Machine-learning estimates, not calculations

rhombohedral BaGeF6(11-20) on top of trigonal MgI2(0001) by estimated r2SCAN+rVV10 → work of separation W_sep 0.18 J/m^2
cubic AuZn(110) on top of trigonal TiTe2(0001) by estimated r2SCAN+rVV10 → work of separation W_sep 0.74 J/m^2
Zn(0001) in contact with Mo2N(101) (anti-anatase type) by estimated r2SCAN+rVV10 (remark: this method has passed no lab check, and failed one on pairs that react) → work of separation W_sep 2.23 J/m^2
hexagonal AlTi4N3(0001) on top of hexagonal NbSe2(0001) by estimated r2SCAN+rVV10 → work of separation W_sep 3.1 J/m^2